Estimates for ideal, clean interfaces

Calculations on a BeF₂(101̄0)/CoO(100) stack with ML-predicted r2SCAN+rVV10 yield an ideal work of separation of 1 J/m².
Calculations on P6/mmm ZrB2(0001) on Pm-3m Cu3Au(111) with ML-predicted r2SCAN+rVV10 yield an ideal work of separation of 3.94 J/m².
Calculations on a ThIr₅(112̄1)/AcCl₃(101̄0) stack with ML-predicted r2SCAN+rVV10 (remark: this method failed a lab check: work of separation) yield an ideal work of separation of 0.7 J/m².
With ML-predicted r2SCAN+rVV10, we obtain for a B₁₃C₂(011̄5)/WC(101̄0) stack an ideal work of separation of 4.4 J/m².
With ML-predicted r2SCAN+rVV10, we obtain for a LaSeF(101̄2)/BaCu₂Se₂(100) stack an ideal work of separation of 1.51 J/m².
With ML-predicted r2SCAN+rVV10, we obtain for a Mo(100)/HfH₂(112) stack an ideal work of separation of 4.24 J/m².
Calculations on the PdSi(111)–Pd(111) interface with ML-predicted r2SCAN+rVV10 (remark: this method has passed no lab check, and failed one on pairs that react) yield an ideal work of separation of 3.73 J/m².
With ML-predicted r2SCAN+rVV10, we obtain for a K(100)/HfC(100) stack an ideal work of separation of 0.55 J/m².
Calculations on a RuSi(110)/Si₂CN₄(100) stack with ML-predicted r2SCAN+rVV10 yield an ideal work of separation of 1.7 J/m².
With ML-predicted r2SCAN+rVV10, we obtain for a Pb(111)/GaO₂H(100) stack (remark: this method failed a lab check: work of separation) an ideal work of separation of 0.4 J/m².
Calculations on I4/mmm ZrH2(112) on P4132 Mo3Al2C(100) with ML-predicted r2SCAN+rVV10 yield an ideal work of separation of 3.18 J/m².
With ML-predicted r2SCAN+rVV10, we obtain for a Ti₃AlN(100)/BiInO₃(110) stack (remark: this method failed a lab check: work of separation) an ideal work of separation of 2.2 J/m².
With ML-predicted r2SCAN+rVV10, we obtain for a Nb₆C₅(111̄)/TiO₂(100) (P4₂/mnm) stack (remark: this method failed a lab check: work of separation) an ideal work of separation of 1.96 J/m².
Calculations on a TiO₂(110) (P4₂/mnm)/HgCdTe₂(112) [zincblende (110)] stack with ML-predicted r2SCAN+rVV10 yield an ideal work of separation of 0.48 J/m².
Calculations on P42/mbc SeO2(100) on I4/mmm Ba4Sb2O(001) with ML-predicted r2SCAN+rVV10 yield an ideal work of separation of 0.77 J/m².
Calculations on P-6m2 TaN(10-10) on Pm-3m ZrIr3(111) with ML-predicted r2SCAN+rVV10 yield an ideal work of separation of 2.65 J/m².
With ML-predicted r2SCAN+rVV10, we obtain for a GaSe(0001) (P6₃/mmc)/CsICl₂(011̄2) stack an ideal work of separation of 0.16 J/m².
With ML-predicted r2SCAN+rVV10, we obtain for the TiC(001)–Ba(110) interface (remark: this method has passed no lab check, and failed one on pairs that react) an ideal work of separation of 1.38 J/m².
With ML-predicted r2SCAN+rVV10, we obtain for a NbIr(101)/SiO₂(001) (I4̄2d) stack (remark: this method failed a lab check: work of separation) an ideal work of separation of 2.73 J/m².
With ML-predicted r2SCAN+rVV10, we obtain for a NbIr₃(110)/ScGe₂(010) stack an ideal work of separation of 4.96 J/m².
With ML-predicted r2SCAN+rVV10, we obtain for a CuInS₂(110)/ilmenite-type CaSnO₃(101̄4) stack an ideal work of separation of 1.09 J/m².
Calculations on the TiSi-terminated Ti₅Si₃(0001)–NiAl(110) interface with ML-predicted r2SCAN+rVV10 (remark: this method has passed no lab check, and failed one on pairs that react) yield an ideal work of separation of 2.8 J/m².
Calculations on a Ni₃C(011̄2)/TbZn(110) stack with ML-predicted r2SCAN+rVV10 yield an ideal work of separation of 3.67 J/m².
With ML-predicted r2SCAN+rVV10, we obtain for the YTaO₄(1̄11)–AgMg(110) interface (remark: this method failed a lab check: a work of adhesion's change between two substrates) an ideal work of separation of 0.8 J/m².